intermetallic Nb<sub>3</sub>WMn<sub>2</sub> [P4/mmm, No. 123] was studied in ML-DFT-r2SCAN, where its spectral width of the hyperbolic regime equals 0.00 eV.